According to ML-HSE06, hexagonal Cu2Pd8Si in P63mc has an estimated E_gap of 0.00 eV.